Properties predicted by machine learning for materials that may not exist (not calculations).

1. BaFeKO3(110) slab [Cmce], from the bulk band edges: ML-HSE06 hybrid DFT ionization energy 4.49 eV
2. Rb2ZrF6 [P-3m1], (0001) surface, from the bulk band edges: ML-HSE06 hybrid DFT ionization energy 9.51 eV
3. Bi2O4Zn(001) slab [C2/m], from the bulk band edges: ML-r2SCAN meta-GGA ionization energy 5.61 eV
4. Ga2O6TiZn(210) slab [Pna21], from the bulk band edges: ML-r2SCAN meta-GGA ionization energy 7.57 eV
5. BiCs2F6Li(110) slab [Fm-3m], from the bulk band edges: ML-r2SCAN meta-GGA ionization energy 6.87 eV
6. CsF6ORe(100) slab [P21/c], from the bulk band edges: ML-r2SCAN meta-GGA ionization energy 8.74 eV
7. CeO8UY2(001) slab [Pmmm], from the bulk band edges: ML-HSE06 hybrid DFT ionization energy 7.20 eV
8. protactinium(IV) fluoride(100) slab [I41/amd], from the bulk band edges: ML-r²SCAN+rVV10 ionization energy 5.18 eV
9. Sr2Si [Pbam], (101) surface, from the bulk band edges: ML-HSE06 hybrid DFT ionization energy 2.73 eV
10. Hf5Ge2Si3O20 [I41/amd], (100) surface, from the bulk band edges: ML-r2SCAN meta-GGA ionization energy 8.08 eV
11. O7Se2W(110) slab [Pmn21], from the bulk band edges: ML-r²SCAN+rVV10 ionization energy 8.37 eV
12. malayaite (CaO5SiSn), (100) slab, from the bulk band edges: ML-HSE06 hybrid DFT ionization energy 7.98 eV
13. Sr2Al2O5 [Pbca], (010) surface, from the bulk band edges: ML-r2SCAN meta-GGA ionization energy 3.96 eV
14. CrMgO6Sr2(010) slab [P21/c], from the bulk band edges: ML-r²SCAN+U ionization energy 6.39 eV
15. Ca2ScAlSe5 [P-1], (110) surface, from the bulk band edges: ML-HSE06 hybrid DFT ionization energy 6.01 eV
16. zinc indium selenide(10-2) slab [P-1], from the bulk band edges: ML-HSE06 hybrid DFT ionization energy 6.43 eV
17. BiFO2Sn(10-1) slab [P21/m], from the bulk band edges: ML-r2SCAN meta-GGA ionization energy 4.99 eV
18. CoO4Sc2(111) slab [Fd-3m], from the bulk band edges: ML-r²SCAN+U ionization energy 4.30 eV
19. gallium orthoborate(10-14) slab [R-3c], from the bulk band edges: ML-HSE06 hybrid DFT ionization energy 9.35 eV
20. Ba2ZrO4 [Pbam], (111) surface, from the bulk band edges: ML-HSE06 hybrid DFT ionization energy 4.56 eV
21. F4GdRb(101) slab [Pnma], from the bulk band edges: ML-HSE06 hybrid DFT ionization energy 8.86 eV
22. copper dinitrate(331) slab [P-43m], from the bulk band edges: ML-r2SCAN meta-GGA ionization energy 7.62 eV
23. K3H6C15BrN2O(1-11) slab [P-1], from the bulk band edges: ML-HSE06 hybrid DFT ionization energy 4.86 eV
24. LiLuFeH6 [F-43m], (100) surface, from the bulk band edges: ML-r2SCAN meta-GGA ionization energy 4.83 eV